Estimates for ideal, clean interfaces

ML-predicted r2SCAN+rVV10 run on cubic Th (111)/orthorhombic V2B3 (010) finished: W_sep = 3.66 J/m2
ML-predicted r2SCAN+rVV10 run on P4/nmm HfSiS(001) on P-1 HfZrO4(101) [baddeleyite (-101)] (remark: this method failed a lab check: work of separation) finished: W_sep = 0.97 J/m2
ML-predicted r2SCAN+rVV10 run on La (001) on an AlF3 (01−12) substrate (remark: this method failed a lab check: a work of adhesion's change between two substrates) finished: W_sep = 1.01 J/m2
ML-predicted r2SCAN+rVV10 run on monoclinic Hf2Te (100)/tetragonal AgAlSe2 (101) (remark: this method failed a lab check: work of separation) finished: W_sep = 1.22 J/m2